A machine-learned model estimated all of the following values to approximate the stated functional; they are not calculations or measurements. Some random noise has been added.

In this work, the work of separation for Co (0001) on quartz-structured SiO₂ (0001) with H at 13.0 atoms per nm² trapped beneath the film (remark: not checked against measurements) at the estimated DFT-r2SCAN level is about 0.14 J/m^2.
For the interfacial work of separation of Cd (0001) on Mo-ended SrMoO₃ (001) with N at 2.1 atoms per nm² where the two meet (remark: this method has passed no lab check, and failed one on pairs that react), estimated r²SCAN+rVV10 yields 0.9 J/m^2.
In estimated DFT-r2SCAN, the interfacial work of separation (both surfaces relaxed, impurity retained by the one that binds it more strongly) associated with the Pd (111)/MgAl₂O₄ (001) interface with 2.3 atoms/nm² of B (remark: not checked against measurements) is 0.91 J/m^2.
At the estimated r²SCAN+rVV10 level, the relaxed work of separation (cost per unit area of detaching the film, with the impurity on the more favourable face) for the Ag (111)-on-Mo₅Si₃ (101) interface carrying an amount of Al equivalent to 0.60 ML (remark: this method has passed no lab check, and failed one on pairs that react) is 2.5 J/m^2.
The estimated DFT-r2SCAN relaxed adhesion energy (work per area to split the interface, minimized over which surface keeps the impurity) for the Mg (0001)-on-YF₃ (010) interface carrying an amount of N equivalent to 0.92 ML (remark: not checked against measurements) is 0.9 J/m^2.
System: a layer of V (110) on a substrate of HfC (110) with Mn at 1/2 monolayer coverage sandwiched between them (remark: this method has passed no lab check, and failed one on pairs that react); functional: estimated r²SCAN+rVV10; impurity-modified work of separation: 5.13 J/m^2.
The relaxed interfacial work of separation for the La (111)-on-Ti-ended TiB₂ (0001) interface carrying an amount of N equivalent to 1.62 ML (remark: not checked against measurements), according to estimated DFT-r2SCAN, is about 3.8 J/m^2.
Here the work of adhesion (energy per area to part the interface into relaxed surfaces, leaving the impurity where the energy is lower) for the interface between Ir (001) and Nb₂C (011̄1) containing 2.8 atoms/nm² of B (remark: not checked against measurements) is given by estimated DFT-r2SCAN as 4.3 J/m^2.
[estimated DFT-r2SCAN] The work of separation for an overlayer of Ru (0001) on SnO₂ (110) with Al impurities at 3.1e14 cm⁻² at the buried interface (remark: not checked against measurements) is 1.4 J/m^2.
Property: relaxed separation energy per unit area; system: the Pt (001)-on-RuO₂ (101) interface carrying F impurities at 1.0e15 cm⁻² (remark: not checked against measurements); estimated DFT-r2SCAN value: about 1.27 J/m^2.
The interfacial work of separation that estimated DFT-r2SCAN assigns to a film of TiN (001) on Al-ended V₂AlC (0001) with 12.8 atoms/nm² of N at the interface (remark: not checked against measurements) is 1.3 J/m^2.
Estimated r²SCAN+rVV10 | the Sn (100)/PdCoO₂ (011̄2) junction incorporating 1.9e14 atoms/cm² of O (remark: this method has passed no lab check, and failed one on pairs that react) | separation energy per unit area (after relaxation, impurity kept on the side that minimizes the energy) | about 1.6 J/m^2
